Ag2CuAsO4 (space group P1) (at 300 K) was studied in ML-DFT (r2SCAN), where its median free path of the heat carriers equals 3.7 nm.
trigonal lanthanum oxycyanamide (space group P-3m1) (at 300 K) was studied in ML-DFT (r2SCAN), where its median free path of the heat carriers equals 23.8 nm.
monoclinic F3SV (space group P21/c) (at 300 K) was studied in ML-r²SCAN+U, where its median free path of the heat carriers equals 8.8 nm.
Within ML-DFT (r2SCAN), monoclinic ILa3O6Th (space group C2/m) (at 300 K) is found to have a median free path of the heat carriers of 20.6 nm.